Values estimated by a neural network for materials that may not exist (not first-principles results)

ML-r2SCAN+rVV10 predicts that ZnSr2P2 in Cmc21 (at a temperature of 300 K) has an isotope-pure lattice thermal conductivity (LTC) of 2.3 W/(m K).